Estimated by a model fitted to DFT

We ran ML-DFT-HSE06 on Ge on In's site next to S on O's site in bixbyite In2O3 (Ia-3) (remark: shallow levels aren't counted) and found that its transition level (5+/7+) above Ev is 0.41 eV.
When the (Sr_Zr + Ta_Hf) complex in ordered Hf0.5Zr0.5O2 (Pc) (alloy in an ordered configuration) is calculated with ML-predicted DFT-HSE06 (remark: shallow levels aren't counted), the triple acceptor level (3−/2−) above Ev is 5.3 eV.
We ran estimated DFT-HSE06 on the (Ga_La + W_La) complex in rhombohedral perovskite LaAlO3 (remark: shallow levels aren't counted) and found that its double donor level (+/2+) above Ev is 3.08 eV.
We ran estimated DFT-HSE06 on the (Al_Zn + C_i) complex in ZnTe (remark: shallow levels aren't counted) and found that its donor level (0/+) above Ev is 1 eV.
When Ba on Ga's site next to Sr on Ga's site in zinc-blende GaSb (F-43m) is calculated with surrogate DFT-HSE06 (remark: shallow levels aren't counted), the double acceptor level (2−/−) above Ev is 0.22 eV.
When the (C_N + Na_B) complex in c-BN is calculated with ML-predicted DFT-HSE06 (remark: shallow levels aren't counted), the triple acceptor level (3−/2−) above Ev is 4.08 eV.
When a complex of iodine at a substitutional site and interstitial vanadium in diamond (C) is calculated with surrogate DFT-HSE06 (remark: shallow levels aren't counted), the double donor level (+/2+) above Ev is 2.11 eV.
When Na on Zn's site next to interstitial N in zinc-blende ZnS (F-43m) is calculated with estimated DFT-HSE06 (remark: shallow levels aren't counted), the donor level (0/+) above Ev is 0.62 eV.
We ran surrogate DFT-HSE06 on the (B_Si + Te_O) complex in quartz (SiO2) (P3221) (remark: shallow levels aren't counted) and found that its transition level (+/3+) above Ev is 0.59 eV.
When the (Au_C + B_Si) complex in 4H-SiC (P63mc) is calculated with ML-DFT-HSE06 (remark: shallow levels aren't counted), the acceptor level (−/0) above Ev is 1.63 eV.
When the (Sc_Mg + Mn_i) complex in MgO is calculated with ML-estimated DFT-HSE06 (remark: shallow levels aren't counted), the double donor level (+/2+) above Ev is 3.98 eV.
We ran estimated DFT-HSE06 on Br on Se's site next to interstitial Co in zinc-blende ZnSe (F-43m) (remark: shallow levels aren't counted) and found that its donor level (0/+) above Ev is 2.25 eV.
When the (O_N + Cl_i) complex in GaN is calculated with ML-estimated DFT-HSE06 (remark: shallow levels aren't counted), the donor level (0/+) above Ev is 1.68 eV.
When the (Lu_Ga + V_O) complex in beta-Ga2O3 (C2/m) is calculated with ML-DFT-HSE06 (remark: shallow levels aren't counted), the transition level (0/2+) above Ev is 2.87 eV.
We ran ML-DFT-HSE06 on the (F_O + Nb_Al) complex in α-Al2O3 (remark: shallow levels aren't counted) and found that its double donor level (+/2+) above Ev is 4.4 eV.
When Ga on As's site next to Sc on Ga's site in zinc-blende GaAs (F-43m) is calculated with estimated DFT-HSE06 (remark: shallow levels aren't counted), the donor level (0/+) above Ev is 0.2 eV.
We ran ML-estimated DFT-HSE06 on the (Cd_Ga + Mo_Ga) complex in GaP (remark: shallow levels aren't counted) and found that its donor level (0/+) above Ev is 0.65 eV.
When the (F_O + Ce_i) complex in ceria (CeO2) is calculated with estimated DFT-HSE06 (remark: shallow levels aren't counted), the transition level (3+/4+) above Ev is 2.91 eV.
When the (N_O + P_Y) complex in cubic Y2O3 (Ia-3) is calculated with estimated DFT-HSE06 (remark: shallow levels aren't counted), the transition level (−/+) above Ev is 4.1 eV.
We ran estimated DFT-HSE06 on the (As_N + Hf_Al) complex in AlN (remark: shallow levels aren't counted) and found that its transition level (3+/4+) above Ev is 0.14 eV.
When the (Ta_Zr + Cl_i) complex in monoclinic ZrO2 (P21/c) is calculated with ML-predicted DFT-HSE06 (remark: shallow levels aren't counted), the acceptor level (−/0) above Ev is 4.62 eV.
When the (Ba_Si + Ga_Si) complex in β-Si3N4 is calculated with surrogate DFT-HSE06 (remark: shallow levels aren't counted), the double acceptor level (2−/−) above Ev is 2.4 eV.
When the (Mg_Hf + Mn_i) complex in baddeleyite-type HfO2 is calculated with ML-DFT-HSE06 (remark: shallow levels aren't counted), the donor level (0/+) above Ev is 2.63 eV.
When the (C_Te + S_Te) complex in CdTe is calculated with ML-predicted DFT-HSE06 (remark: shallow levels aren't counted), the transition level (2−/0) above Ev is 0.52 eV.